{"formula": "La5Ta2Be10Nb3N20", "sg": "Pmn21", "case": "N vacancy", "xc": "ML-r²SCAN with HSE06 band edges", "remark": "further charges may be stable", "transition level above valence band (+1/0) [eV]": 2.43}
{"formula": "scheelite-type RbIO4", "case": "Rb_i", "xc": "ML-DD-RSH-CAM", "remark": "further charges may be stable", "transition level above valence band (+1/0) [eV]": 6.13}
{"formula": "orthorhombic Ge2ON2", "sg": "Cmc2_1, #36", "case": "S_N", "xc": "ML-DFT-HSE06", "remark": "further charges may be stable", "transition level above valence band (+1/0) [eV]": 3.70}
{"formula": "Li2O", "sg": "Fddd", "case": "O vacancy", "xc": "ML-r²SCAN with HSE06 band edges", "remark": "further charges may be stable", "transition level above valence band (+1/0) [eV]": 3.42}
{"formula": "triclinic La4Ti3O12", "sg": "P1, #1", "case": "Cl_O", "xc": "ML-r²SCAN with HSE06 band edges", "remark": "further charges may be stable", "transition level above valence band (+1/0) [eV]": 3.70}
{"formula": "rhombohedral Sr6MgHf(BO3)6", "sg": "R-3, #148", "case": "N_O", "xc": "ML-DFT-HSE06", "remark": "further charges may be stable", "transition level above valence band (+1/0) [eV]": 0.76}
{"formula": "CdGeN2", "sg": "I-42d", "case": "Cr on Ge's site", "xc": "ML-DD-RSH-CAM", "remark": "further charges may be stable", "transition level above valence band (+1/0) [eV]": 1.16}
{"formula": "monoclinic In6S7", "sg": "P2_1/m, #11", "case": "Cl_S", "xc": "ML-DFT-HSE06", "remark": "further charges may be stable", "transition level above valence band (+1/0) [eV]": 0.73}
{"formula": "RbCr5S8", "sg": "C2/m", "case": "S on Cr's site", "xc": "ML-r²SCAN+rVV10 with HSE06 band edges", "remark": "further charges may be stable", "transition level above valence band (+1/0) [eV]": 0.67}
{"formula": "monoclinic Ba2CaAl2P4", "sg": "C2/m, #12", "case": "Li_Al", "xc": "ML-DFT-HSE06", "remark": "further charges may be stable", "transition level above valence band (+1/0) [eV]": 0.04}
{"formula": "As2O5", "sg": "P41212", "case": "Ge on As's site", "xc": "ML-r²SCAN with HSE06 band edges", "remark": "further charges may be stable", "transition level above valence band (+1/0) [eV]": 0.60}
{"formula": "YZn3N3", "sg": "P63/mmc", "case": "Mg on Y's site", "xc": "ML-DFT-HSE06", "remark": "further charges may be stable", "transition level above valence band (+1/0) [eV]": 0.01}
{"formula": "rhombohedral Mg3In2SiAs5P", "sg": "R-3, #148", "case": "In_Mg", "xc": "ML-r²SCAN with HSE06 band edges", "remark": "further charges may be stable", "transition level above valence band (+1/0) [eV]": 1.36}
{"formula": "tetragonal Ba2TeF2", "sg": "I4/mmm, #139", "case": "F_Te", "xc": "ML-r²SCAN with HSE06 band edges", "remark": "further charges may be stable", "transition level above valence band (+1/0) [eV]": 2.30}
{"formula": "Sr6SeS5", "sg": "C2/m", "case": "Si on Sr's site", "xc": "ML-DFT-HSE06", "remark": "further charges may be stable", "transition level above valence band (+1/0) [eV]": 1.62}
{"formula": "hexagonal ordered Ba0.75Sr0.25O", "sg": "P6_3mc, #186", "case": "O_i", "xc": "ML-DFT-HSE06", "remark": "further charges may be stable", "transition level above valence band (+1/0) [eV]": 0.21}